Estimates for ideal, clean interfaces

estimated r²SCAN+rVV10 gives I4/mmm Gd2BiO2(001) on I41/amd YSi2(101) an interface separation energy of 2.04 J/m2. estimated r²SCAN+rVV10 predicts that P21/m ZrSe3(001) on F-43m ZnS(110) has an interface separation energy of 0.34 J/m2. estimated r²SCAN+rVV10 predicts that P4/mmm MnGa(001) on Cmcm LaRh(111) has an interface separation energy of 2.7 J/m2. estimated r²SCAN+rVV10 gives Fm-3m Cu(100) on I4/mmm Na4OI2(001) (remark: this method failed a lab check: work of separation) an interface separation energy of 0.47 J/m2. estimated r²SCAN+rVV10 gives L12 VIr$_3$(110)/α-CdP$_2$(110) (remark: this method failed a lab check: work of separation) an interface separation energy of 2.87 J/m2. estimated r²SCAN+rVV10 predicts that cubic NaBr(100)/rock-salt CdO(100) has an interface separation energy of 0.39 J/m2. estimated r²SCAN+rVV10 predicts that R-3c Ni3C(01-12) on Pm-3m YZn(111) has an interface separation energy of 4.19 J/m2. estimated r²SCAN+rVV10 gives Fm-3m Li2Te(111) on Fm-3m KH(100) an interface separation energy of 0.42 J/m2. estimated r²SCAN+rVV10 gives tetragonal CoSn$_2$(100)/hexagonal Tc(10-10) an interface separation energy of 2.81 J/m2. estimated r²SCAN+rVV10 gives tetragonal Sn(101)/tetragonal BaWO$_4$(101) (remark: this method failed a lab check: work of separation) an interface separation energy of 0.36 J/m2. estimated r²SCAN+rVV10 predicts that hexagonal Co(0001)/cubic RhSi(111) has an interface separation energy of 3.66 J/m2. estimated r²SCAN+rVV10 gives P-3m1 Ge2As2Te5(0001) on P63/mmc MoTe2(0001) an interface separation energy of 0.27 J/m2. estimated r²SCAN+rVV10 gives orthorhombic SrV$_2$O$_6$(001)/cubic CdF$_2$(111) an interface separation energy of 0.81 J/m2. estimated r²SCAN+rVV10 predicts that cubic TiC(100)/tetragonal CdSnAs$_2$(100) (remark: this method failed a lab check: work of separation) has an interface separation energy of 1 J/m2. estimated r²SCAN+rVV10 predicts that Fd-3m Gd2Sn2O7(110) on Fm-3m SrF2(110) has an interface separation energy of 0.79 J/m2. estimated r²SCAN+rVV10 gives orthorhombic Hf$_3$AlN(001)/B2 ErMg(100) an interface separation energy of 2.55 J/m2.